About these data: all values are estimated by a machine-learned model of the named method and are neither calculated nor measured. Some random noise has been added.

Evaluating the segregation energy for P on a host lattice site at the interface between Al (fcc) and Si(110) (remark: an idealized interface) with estimated r2SCAN gives -0.9 eV.
This section concerns the Ni_i defect at the interface of Ge(001) with an overlayer of Sr (remark: an idealized interface), whose segregation energy (dopant energy at the best interface site minus that inside the semiconductor) in estimated r2SCAN is about -1.0 eV.
The short answer is that the estimated r2SCAN energy of segregation (dopant at the optimal interface site minus dopant in the semiconductor) for one In atom in place of a host Si atom at the interface between Au (fcc) and SiGe(001) (remark: an idealized interface) is about -0.86 eV.
The table lists the estimated r2SCAN interface segregation energy (lowest-energy interface site minus semiconductor bulk site) for Cl at an interstitial site at the ZrGe2/Ge(110) interface (remark: an idealized interface) as -3.5 eV.
At the estimated r2SCAN level, the interfacial segregation energy for the Ni_i defect at the C49-TiSi2/Ge(110) interface (remark: an idealized interface) is -1.8 eV.
We consider HfGe (FeB type) on Si(001) with substitutional S on the Si site at the interface (remark: an idealized interface), for which the estimated r2SCAN segregation energy (final minus initial energy as the dopant leaves the semiconductor interior for the best interface site) is about -2.5 eV.
Density functional theory with estimated r2SCAN puts the segregation energy for As occupying one Ge site sitting between the Os film and the Ge(110) surface (remark: an idealized interface) at -0.87 eV.
The table lists the estimated r2SCAN dopant segregation energy for Cr3Si (A15) on Si(001) with the Ta interstitial at the interface (remark: an idealized interface) as -3.2 eV.
The table lists the estimated r2SCAN segregation energy (best interface site versus semiconductor bulk, negative values favour pile-up) for a single Mn interstitial at the interface of Ge(111) with an overlayer of Sr (remark: an idealized interface) as about -1.2 eV.
With exchange and correlation described by estimated r2SCAN, the interfacial segregation energy for an extra Zn atom between lattice sites at the Si(110) face beneath a layer of IrSi (remark: an idealized interface) is -1.5 eV.
Based on estimated r2SCAN, the segregation energy (best interface site versus semiconductor bulk, negative values favour pile-up) for Sb at a site normally held by Si at the junction of Nb3Pt (relaxed from COD 1538015) and Si(001) (remark: an idealized interface) is estimated at about -1.02 eV.
Method: estimated r2SCAN; property: bulk-to-interface transfer energy (dopant energy at the best interface site minus that in the semiconductor); structure: the IrGa/SiGe(110) interface with interstitial Na (remark: an idealized interface); value: -1.2 eV.
Q: What is the estimated r2SCAN solute segregation energy (energy with the dopant at its preferred interface site less that with it in the semiconductor) for an extra Mo atom between lattice sites at the plane of contact between amorphous Lu0.8Nb0.2O1.7 and Ge(001) (remark: an idealized interface; a learned potential made the glass)? A: -1.94 eV.
The segregation energy per dopant atom for substitutional Al in the interfacial region of Ta/Ge(111) (remark: an idealized interface), according to estimated r2SCAN, is about -0.1 eV.
For TaSn2 on Si(001) with a single Ni interstitial at the interface (remark: an idealized interface), the interfacial segregation energy expected from estimated r2SCAN is -1.24 eV.
Estimated interfacial segregation energy for an interface between YIr2 (relaxed from COD 2310885) and Ge(110) containing C at an interstitial site (remark: an idealized interface) (estimated r2SCAN): about -2.1 eV.
If you need the segregation energy (minimum dopant energy over interface sites minus its energy within the semiconductor) for As at a site normally held by Ge at the ScSi/Ge(110) interface (remark: an idealized interface), estimated r2SCAN gives -1.5 eV.
